{"formula": "Ti2CCl2/1L-h-BN junction", "xc": "ML-r2SCAN+rVV10", "ideal work of separation (unrelaxed) [J/m2]": 0.26}
{"formula": "VTe2/1L-arsenene junction", "xc": "ML-r2SCAN+rVV10", "ideal work of separation (unrelaxed) [J/m2]": 0.26}
{"formula": "Sn(100)/1L-h-BN junction", "xc": "ML-r2SCAN+rVV10", "ideal work of separation (unrelaxed) [J/m2]": 0.30}
{"formula": "Ag(111)/1L-PtSe2 junction", "xc": "ML-r2SCAN+rVV10", "ideal work of separation (unrelaxed) [J/m2]": 0.90}
{"formula": "PtTe/1L-GaSe junction", "xc": "ML-r2SCAN+rVV10", "ideal work of separation (unrelaxed) [J/m2]": 0.28}
{"formula": "Pt3Sn(111)/1L-SnS junction", "xc": "ML-r2SCAN+rVV10", "ideal work of separation (unrelaxed) [J/m2]": 1.67}
{"formula": "ZrSiTe/1L-SnS2 junction", "xc": "ML-r2SCAN+rVV10", "ideal work of separation (unrelaxed) [J/m2]": 0.23}
{"formula": "monolayer PtSe2 on Ag(110)", "xc": "ML-r2SCAN+rVV10", "ideal work of separation (unrelaxed) [J/m2]": 0.93}
{"formula": "TiC(100)/1L-BiOBr junction", "xc": "ML-r2SCAN+rVV10", "ideal work of separation (unrelaxed) [J/m2]": 0.33}
{"formula": "Tl(10-10)/1L-GaS junction", "xc": "ML-r2SCAN+rVV10", "ideal work of separation (unrelaxed) [J/m2]": 0.29}
{"formula": "Cr(100)/1L-BiOBr junction", "xc": "ML-r2SCAN+rVV10", "ideal work of separation (unrelaxed) [J/m2]": 1.18}
{"formula": "IrO2(110)/1L-SnSe junction", "xc": "ML-r2SCAN+rVV10", "ideal work of separation (unrelaxed) [J/m2]": 2.49}
{"formula": "TaSe2/1L-PtS2 junction", "xc": "ML-r2SCAN+rVV10", "ideal work of separation (unrelaxed) [J/m2]": 0.30}
{"formula": "Bi(01-12)/1L-α-In2Se3 (tetrahedral In down) junction", "xc": "ML-r2SCAN+rVV10", "ideal work of separation (unrelaxed) [J/m2]": 0.28}
{"formula": "monolayer BiOBr on AuIn2(111)", "xc": "ML-r2SCAN+rVV10", "ideal work of separation (unrelaxed) [J/m2]": 0.28}
{"formula": "IrO2(110)/1L-PtTe2 junction", "xc": "ML-r2SCAN+rVV10", "ideal work of separation (unrelaxed) [J/m2]": 1.19}